Estimated by a model fitted to DFT

| Crystal | Theory | Remark | Result |
|---|---|---|---|
| I-4 ZnAl2Se4(100) on P21/m ZrSe3(001) | ML-predicted r²SCAN+rVV10 | - | separation work 0.17 J/m² |
| orthorhombic Cs<sub>2</sub>P<sub>3</sub> (111) on cubic Li<sub>2</sub>S (111) | ML-predicted r²SCAN+rVV10 | - | separation work 0.27 J/m² |
| cubic Ca (100) on bcc Mo (110) | ML-predicted r²SCAN+rVV10 | - | separation work 2.14 J/m² |
| R-3m LiRhO2(0001) on Fm-3m RbI(100) | ML-predicted r²SCAN+rVV10 | - | separation work 0.61 J/m² |
| tetragonal Mo<sub>5</sub>Si<sub>3</sub> (110) on hexagonal Sm (0001) | ML-predicted r²SCAN+rVV10 | - | separation work 3.29 J/m² |
| Mo (110)–Al-terminated 211 MAX-type Ti<sub>2</sub>AlC (0001) interface | ML-predicted r²SCAN+rVV10 | this method has passed no lab check, and failed one on pairs that react | ideal work of separation (W<sub>sep</sub>) 4.54 J/m² |
| tetragonal TaP (001) on hexagonal La (0001) | ML-predicted r²SCAN+rVV10 | - | separation work 3.52 J/m² |
| P42/mnm V8N(100) on F-43m TiPtGe(110) | ML-predicted r²SCAN+rVV10 | this method failed a lab check: work of separation | separation work 4.84 J/m² |
| hexagonal AlN (0001)A on rhombohedral MgPSe<sub>3</sub> (0001) | ML-predicted r²SCAN+rVV10 | - | separation work 0.82 J/m² |
| cubic SiGe (110) on monoclinic Y<sub>2</sub>Si<sub>2</sub>O<sub>7</sub> (010) | ML-predicted r²SCAN+rVV10 | - | separation work 0.7 J/m² |
| Pm-3m ScPd3(111) on P63/mmc WS2(0001) | ML-predicted r²SCAN+rVV10 | this method failed a lab check: work of separation | separation work 1.16 J/m² |
| tetragonal Ba<sub>2</sub>SnO<sub>4</sub> (001) on MoSi2-type OsAl<sub>2</sub> (101) | ML-predicted r²SCAN+rVV10 | - | separation work 1.74 J/m² |
| rhombohedral B<sub>13</sub>C<sub>2</sub> (0001) on orthorhombic LaGaO<sub>3</sub> (110) | ML-predicted r²SCAN+rVV10 | this method failed a lab check: work of separation | separation work 3.58 J/m² |
| Ce (111)–Si<sub>3</sub>N<sub>4</sub> (10−10) (β-silicon nitride type) interface | ML-predicted r²SCAN+rVV10 | this method failed its lab check | ideal work of separation (W<sub>sep</sub>) 2.5 J/m² |
| P6/mmm ScB2(10-11) on Imm2 Cu2SnTe3(010) | ML-predicted r²SCAN+rVV10 | - | separation work 1.55 J/m² |
| Fm-3m Al(100) on P63/mmc Re(10-11) | ML-predicted r²SCAN+rVV10 | - | separation work 4.73 J/m² |